Ba(110)/Ta2C(01−12) interface / ML-r2SCAN+rVV10 (remark: this method failed a lab check) / work of interfacial separation per unit area: 1.8 J/m²
Sn(100)/B-terminated TiB2(0001) interface / ML-r2SCAN+rVV10 (remark: this method failed a lab check) / work of interfacial separation per unit area: 2.3 J/m²
Re(0001)/α-silicon nitride-type Si3N4(0001) interface / ML-r2SCAN+rVV10 (remark: this method failed a lab check) / work of interfacial separation per unit area: 2.7 J/m²
AgMg(110)/TiN(110) interface / ML-r2SCAN+rVV10 (remark: this method failed a lab check) / work of interfacial separation per unit area: 2.3 J/m²
Sn(100) on MgF2(110) (rutile structure) / ML-r2SCAN+rVV10 (remark: this method failed a lab check) / work of interfacial separation per unit area: 0.4 J/m²
Sb(0001)/VC(110) interface / ML-r2SCAN+rVV10 (remark: this method failed a lab check) / work of interfacial separation per unit area: 1.7 J/m²
Mg(0001) on OsB2(110) (ruthenium diboride structure) / ML-r2SCAN+rVV10 (remark: this method failed a lab check) / work of interfacial separation per unit area: 2.7 J/m²
Re(0001)/W2C(111) interface / ML-r2SCAN+rVV10 (remark: this method failed a lab check) / work of interfacial separation per unit area: 4.4 J/m²
Pd(001)/baddeleyite-type HfO2(−111) interface / ML-r2SCAN+rVV10 (remark: this method failed a lab check) / work of interfacial separation per unit area: 1.4 J/m²
Pt(001) on CoSi2(110) (fluorite structure) / ML-r2SCAN+rVV10 (remark: this method failed a lab check) / work of interfacial separation per unit area: 4.8 J/m²
CuPd(110)/Ti-terminated Ti5Si3(0001) interface / ML-r2SCAN+rVV10 (remark: this method failed a lab check) / work of interfacial separation per unit area: 4.0 J/m²
Sn(100)/TaN-terminated Ta2N(11−21) interface / ML-r2SCAN+rVV10 (remark: this method failed a lab check) / work of interfacial separation per unit area: 2.4 J/m²